# Machine-learning estimates for real and hypothetical materials

With ML-r²SCAN+rVV10 with HSE06 band edges, we obtain for a substitutional Co impurity at the Te site in CdTe (cadmium(II) telluride) (P6<sub>3</sub>mc) (at the chemical potential limit most favorable to the defect) (remark: further charges may be stable) a midgap formation energy of 2.53 eV.

With ML-r²SCAN+rVV10 with HSE06 band edges, we obtain for a substitutional Sb impurity at the Se site in BeSe (beryllium selenide) (Pnma) (at the chemical potential limit most favorable to the defect) (remark: further charges may be stable) a midgap formation energy of 1.44 eV.

Calculations on a vacancy on the La sublattice in lanthanum scandium oxide LaSc<sub>3</sub>O<sub>6</sub> (P2<sub>1</sub>2<sub>1</sub>2<sub>1</sub>) (at the chemical potential limit most favorable to the defect) with ML-r²SCAN with HSE06 band edges (remark: further charges may be stable) yield a midgap formation energy of 0.41 eV.

With ML-r²SCAN with HSE06 band edges, we obtain for Be on S's site in C4H9FeN2O2S (C2/m) (in the growth that favours it most) (remark: further charges may be stable) a midgap formation energy of 3.59 eV.

Calculations on interstitial H in Mg<sub>4</sub>Se<sub>3</sub>S (Pmn2<sub>1</sub>) (at the chemical potential limit most favorable to the defect) with ML-r²SCAN+rVV10 with HSE06 band edges (remark: further charges may be stable) yield a midgap formation energy of 1.93 eV.

With ML-r²SCAN with HSE06 band edges, we obtain for a La-on-Sc antisite defect in calcium lanthanum scandium oxide CaLa<sub>2</sub>Sc<sub>2</sub>O<sub>7</sub> (P4<sub>2</sub>/mnm) (at the chemical potential limit most favorable to the defect) (remark: further charges may be stable) a midgap formation energy of 1.52 eV.

With ML-r²SCAN with HSE06 band edges, we obtain for a substitutional Al impurity at the B site in LaBS<sub>3</sub>O<sub>12</sub> (C2/c) (at the chemical potential limit most favorable to the defect) (remark: further charges may be stable) a midgap formation energy of 0.45 eV.

With ML-r²SCAN with HSE06 band edges, we obtain for a native O interstitial in terbium gallium oxide Tb<sub>3</sub>GaO<sub>6</sub> (Cmc2<sub>1</sub>) (at the chemical potential limit most favorable to the defect) (remark: further charges may be stable) a midgap formation energy of 1.81 eV.

With an ML model of the study of a defect (r²SCAN, against HSE06's band edges), we obtain for a substitutional N impurity at the S site in MgS (magnesium monosulfide) (Fm-3m) (remark: further charges may be stable) an E<sub>f</sub>(defect) at E<sub>F</sub> = (E<sub>V</sub> + E<sub>C</sub>)/2 for the most favorable chemical potentials of 1.19 eV.

Calculations on interstitial H in CsTbS2 (P63/mmc) with an ML model of the study of a defect (r²SCAN+rVV10, against HSE06's band edges) (remark: further charges may be stable) yield an E<sub>f</sub>(defect) at E<sub>F</sub> = (E<sub>V</sub> + E<sub>C</sub>)/2 for the most favorable chemical potentials of 1.49 eV.

With an ML model of the study of a defect (r²SCAN+rVV10, against HSE06's band edges, with one trapped carrier's self-interaction removed), we obtain for a substitutional Ge impurity at the As site in NbBa<sub>3</sub>As<sub>3</sub>O (Pnma) (remark: further charges may be stable) an E<sub>f</sub>(defect) at E<sub>F</sub> = (E<sub>V</sub> + E<sub>C</sub>)/2 for the most favorable chemical potentials of 1.18 eV.

Calculations on interstitial Cs in Sr9Sn3O2 (P-3m1) with an ML model of the study of a defect (r²SCAN, against HSE06's band edges) (remark: further charges may be stable) yield an E<sub>f</sub>(defect) at E<sub>F</sub> = (E<sub>V</sub> + E<sub>C</sub>)/2 for the most favorable chemical potentials of 3.49 eV.

With ML-r²SCAN+rVV10 with HSE06 band edges, we obtain for interstitial H in lanthanum oxide LaO<sub>2</sub> (P2<sub>1</sub>/c) (at the chemical potential limit most favorable to the defect) (remark: further charges may be stable) a midgap formation energy of 0.47 eV.

With ML-r²SCAN with HSE06 band edges, we obtain for a substitutional Ca impurity at the Nd site in CsNdZr<sub>2</sub>O<sub>6</sub> (C2/c) (at the chemical potential limit most favorable to the defect) (remark: further charges may be stable) a midgap formation energy of 0.21 eV.

Calculations on a substitutional Bi impurity at the Pb site in PbSe (lead monoselenide) (Fm-3m) (at the chemical potential limit most favorable to the defect) with ML-r²SCAN+rVV10 with HSE06 band edges (remark: further charges may be stable) yield a midgap formation energy of -0.05 eV.

Calculations on W on Nb's site in ScNbO4 (P2/c) (in the growth that favours it most) with ML-r²SCAN with HSE06 band edges (remark: further charges may be stable) yield a midgap formation energy of -1.50 eV.